Rough figures, taken from calculations and perturbed at random.

The approximate DFT (r2SCAN) result for the migration barrier (within the (0 0 1) plane) of H migration by the interstitial mechanism in MoS2 (P63/mmc, bulk 2H, charge -1) is 0.41 eV.
We report the approximate DFT (r2SCAN) migration barrier (in all three dimensions) for Sᵢ migration in ordered zincblende Si₀.₅Ge₀.₅ (net charge 0) (remark: The program warned of excitonic_instability at the lowest form or on the highest hop, so an electronic state may not be the lowest; At the highest saddle the closed shell isn't the lowest electronic state) as about 1.5 eV.
The approximate DFT (r2SCAN) prediction for the migration barrier (in all three dimensions) of Hfᵢ migration in fluorite-type calcium fluoride (net charge +4) (remark: 3 of the search's elastic bands or relaxations gave no result, which could hide a lower path; In r2SCAN a form with the displaced host atom further from the guest, or the host further rearranged, lies up to 0.7 eV below the lowest compact form; The r2SCAN search in 324 sites also met a path whose top is at only about 2.3 eV) is about 3.12 eV.
At the approximate DFT (r2SCAN) level, the migration barrier (along [0 1 0]) for Crᵢ migration in ordered crystalline IGZO (triply positive, unpaired electrons: 3) (remark: r2SCAN's barrier changed by +0.41 eV from the smaller supercell to the larger, so it may not be converged in the cell's size) is 0.8 eV.
[approximate DFT (r2SCAN)] The migration barrier (in all three dimensions) for Ti-vacancy-assisted migration of Ti-site Pd in C54 titanium disilicide is about 4.5 eV.
Within the approximate DFT (r2SCAN) approximation, the migration barrier (in all three dimensions) for Ni migration by the interstitial mechanism in ZnTe (F-43m, zinc-blende, charge 0) takes the value about 0.5 eV.
The approximate hybrid DFT (HSE06) number for the migration barrier (in all three dimensions) of Coᵢ migration in diamond-cubic carbon (singly positive, unpaired electrons: 2) is 1.18 eV.
If you need the migration barrier (in all three dimensions) for Naᵢ migration in fluorite-type calcium fluoride (singly positive), approximate DFT (r2SCAN) gives 2.76 eV.
What does approximate hybrid DFT (HSE06) give for the migration barrier (within the (0 0 1) plane) of Ni migration by the interstitial mechanism in GaN (P63mc, wurtzite, charge +2, unpaired electrons: 2)? about 1.8 eV.
